Properties predicted by machine learning for materials that may not exist

| compound | symmetry | functional | shear modulus [GPa] |
|---|---|---|---|
| LaNiCuGa5 | Imm2, #44 | ML-GGA-PBEsol | 49 |